Compound  Space group  Case  Functional  Remark  Formation energy (E$_{F}$ = E$_{g}$/2) [eV]
Be3TeS2  Fdd2  F on S's site, in the growth that favours it most  ML-r2SCAN+rVV10 with HSE06 band edges  further charges may be stable  1.69
Rb$_{2}$MoSe$_{4}$  Pnma  $\mathrm{V_{Se}}$, in the growth limit that most favours this defect  ML-r2SCAN with HSE06 band edges  further charges may be stable  1.36
SrAg$_{2}$SiS$_{4}$  I222  $\mathrm{Li_{Sr}}$, in the growth limit that most favours this defect  ML-r2SCAN with HSE06 band edges  further charges may be stable  -0.72
Bi$_{2}$Mo$_{3}$O$_{12}$  P2$_{1}$/c  $\mathrm{V_{Mo}}$, in the growth limit that most favours this defect  ML-r2SCAN with HSE06 band edges  further charges may be stable  5.15